# Learned estimates of DFT results for real and hypothetical materials

MgPd2Sn5 (space group Immm) / ML-DFT-r2SCAN / mean imaginary part of the interband dielectric function from 800 to 2500 nm 63
SrNdZr4AgF22 (space group P-1) / ML-r2SCAN shifted to the HSE06 gap / photon energy hν at the 1 per micron onset of direct absorption 5.9 eV
TaZr2Ir3 (space group P-3m1) / ML-DFT-r2SCAN / speed of sound (longitudinal) 4.6 km/s
amorphous As50Si18Se32 / ML-r2SCAN+rVV10 (remark: a learned potential made the glass) / bond length (mean) 2.40 Å
La4TaV2SbO12 (space group Pmn21) / ML-r2SCAN+U / atomic volume 14 Å^3/atom
Zr2Ir2Ge (space group Immm) / ML-DFT-r2SCAN / cohesive energy Ec 6.8 eV/atom
zirconium monotelluride (ZrTe) (space group Pnma) / ML-HSE06+D3 / atomic volume 23 Å^3/atom
P2TeSe8 (space group C2/m) / ML-r2SCAN+rVV10 shifted to the HSE06 gap / photon energy hν at the 10 per micron onset of direct absorption 1.7 eV